Predictions of a model fitted to DFT for possibly hypothetical materials.

We ran ML-r2SCAN+rVV10 with HSE06 band edges on an Al (001) coating on ZnO (112̄0) and found that its electron barrier is -0.35 eV.
When Na8Pd4TeS7 (Cm) is calculated with ML-r2SCAN and HSE06, the electronic permittivity is 5.68.
When technetium tetraiodide (P2/c, No. 13) is calculated with ML-r2SCAN+rVV10, the formation energy is -0.22 eV/atom.
When Fm-3m HfO2(110) on Pnma NiGe(001) is calculated with ML-r2SCAN+rVV10 (remark: this method failed a lab check), the work of separation is 1.50 J/m².
When the (0001) facet of Ca₆PdBi₂ (P6̄2m, No. 189) is calculated with an ML model of the study of adsorption in HSE06+D4 (starting from r2SCAN's structures), the adsorption energy of H by HSE06+D4 is -0.95 eV.
We ran ML-r2SCAN+rVV10 on the (010) facet of BaRaSrCa₂GePt₂ (Fddd, No. 70) and found that its work function is 2.36 eV.
We ran ML-r²SCAN on melt-quenched amorphous Fe₇₅Co₁₆Nb₉ (remark: a learned potential made the glass; the modulus is about 15% above a fully relaxed glass's) and found that its Young's modulus is 150 GPa.
When the (130) surface of Ti4SiC2 (Cmcm) is calculated with ML-BEEF-vdW, on RPBE's structures, the adsorption energy of H by BEEF-vdW is -1.12 eV.
We ran ML-r2SCAN+rVV10 on BaCO₃ (101) on YNbO₄ (010) (remark: this method failed a lab check) and found that its work of separation is 0.72 J/m².
When the (11-20) surface of BaYRh17 (R3m) is calculated with an ML model of the study of adsorption in HSE06+D4 (starting from r2SCAN's structures), the adsorption energy of O by HSE06+D4 is -0.65 eV.
When the (021) facet of NaCa₂O (Cmme, No. 67) is calculated with ML-r²SCAN, the work function is 2.76 eV.
We ran ML-r²SCAN on Zr6MnIn2 (P-62m) and found that its shear modulus is 44.1 GPa.
When Na₆Ca₃HfZr₄MnN₁₂ (C2/m, No. 12) is calculated with ML-r²SCAN, the predicted band gap is 0.65 eV.
We ran ML-r²SCAN on the (112̄) facet of RbC₄O₄N₃H₂ (P1̄, No. 2) and found that its ionization potential is 6.42 eV.
When glassy 82.4SiO₂-12.4La₂O₃-5.3Y₂O₃ (mol%) is calculated with ML-r²SCAN (remark: a learned potential made the glass), the predicted gap with tail states is 4.56 eV.
We ran ML-r²SCAN on a dilute Al impurity in germanium (I4₁/amd, No. 141) and found that its heat of solution from its element is 0.12 eV.
We ran ML-r2SCAN+rVV10 on Zr₃AlN (010) on CsAgO (110) (remark: this method failed a lab check) and found that its work of separation is 2.84 J/m².
When Fe₄LiGaAl₄ (R3m, No. 160) is calculated with ML-HSE06+D3, the predicted band gap is 0.00 eV.
When CaMnBeSn₂ (Cmmm, No. 65) is calculated with ML-r²SCAN, the formation energy is -0.26 eV/atom.
When YRh₅ on a N-terminated diamond (110) substrate is calculated with ML-r²SCAN, the interface energy is 4.52 J/m².
When single-layer BiOCl contacted by Cd (101̄0) is calculated with ML-r2SCAN+rVV10, the unrelaxed work of separation is 0.27 J/m².
We ran ML-r2SCAN+rVV10 on glassy Ge₂₀Sn₁₆Se₆₄ (remark: a learned potential made the glass) and found that its density is 4.65 g/cm³.
When Rb₄Sm₉In₃PtS₁₉ (Cc, No. 9) is calculated with ML-r²SCAN (remark: 4f levels left out), the predicted band gap is 1.80 eV.
When Er₂Pt on a GaN (0001) substrate is calculated with ML-r²SCAN, the interface energy is -0.08 J/m².